Estimates, from a fitted model

Columns: ML-estimated band gap energy [electronvolts]; ML-estimated highest zone-centre phonon frequency [wavenumbers]; ML-estimated volume per atom [Å³]; ML-estimated formation enthalpy [eV/atom]
EuAs0.99P0.01O4 is 3.4 890 13.40 -2.51
Cd3Te2Cl2 is 2.6 230 28.8 -0.82
FePbF6 is 3.0 570 14.67 -2.37
Mg0.1Ga1.9S3 is 3.1 420 21.5 -1.04
RbYO2 is 5.6 470 16.95 -3.03
Rb2AgTb0.6Bi0.4I2Br4 is 2.4 190 36.7 -1.41
NaNd3GeTe7 (P63, No. 173) is 1.1 220 30.7 -1.25
Cu2CdSn0.9Ge0.1S4 is 1.4 360 21.1 -0.52